Estimated by a model fitted to DFT

a film of Co2B(101) on NbP(103) was studied in surrogate r2SCAN+rVV10, where its work of interfacial separation equals 3.4 J/m2.
Within surrogate r2SCAN+rVV10, a film of TiRu(110) on SrPd2(100) is found to have a work of interfacial separation of 3 J/m2.
P21/c MoO2(010) on I4/mcm Mo5Si3(110) was studied in surrogate r2SCAN+rVV10, where its work of interfacial separation equals 2.8 J/m2.
Within surrogate r2SCAN+rVV10, a film of YGe(010) on TmAu(111) is found to have a work of interfacial separation of 2.2 J/m2.
Within surrogate r2SCAN+rVV10, a film of CdTe(100) on AgAlTe2(101) is found to have a work of interfacial separation of 0.5 J/m2.
Fm-3m Al(100) on Pbam Ca2SnO4(010) was studied in surrogate r2SCAN+rVV10 (remark: this method failed a lab check: work of separation), where its work of interfacial separation equals 2.2 J/m2.
a film of Ir2P(111) on Pd(111) was studied in surrogate r2SCAN+rVV10, where its work of interfacial separation equals 3.6 J/m2.
Within surrogate r2SCAN+rVV10, a film of Sr2Ge(010) on BaMg2Sb2(0001) is found to have a work of interfacial separation of 1.1 J/m2.